Estimates, from a fitted model

compound | ML-estimated band gap [eV]
Cu2Zn0.51Cd0.49SnS4 1.40
AlAs0.47Sb0.53 1.68
SrV1.9Ta0.1O6 2.64
Ga2Ru1.8Mn0.2O7 0.97
Ga2TlDy4SbS12 2.23
BaSbAgSe3 1.57
BaNd2Te4 1.43
P2PtO6 3.11
ZnCs2Ge3O8 5.00
IInSb2Se4 1.32
Li2P2CoH6O8 4.19
Rb2TeC2 3.03
GdAsSe (Pnma) 0.83
Rb2CdGe3Se8 2.24
ZnTiN2 2.49
KSr0.9Ba0.1CO3F (P-6m2) 6.38
Fe1.41Ga0.59O3 2.26
ZnAl2SeS3 3.88
Hg0.25Zn2.75In2S6 2.68
Tl0.8In0.77Sn0.23Se2 1.73
Fe0.46Rh1.54CuS4 (Fd-3m) 0.33
In0.25Ga0.75AgS2 2.44
Al0.68In0.32As0.33Sb0.67 1.37
Mg3O2S 5.79
In2CuB2O7 2.77
Cd0.1Ga0.9Sb0.8Te0.2 0.84
Rb3Gd2Al3S9 3.71
RbBaAsS4 2.93
KP2 1.85
Rb2AgAsS4 2.16
LiAs3SrSe6 1.54
CaAg2GeSe4 1.42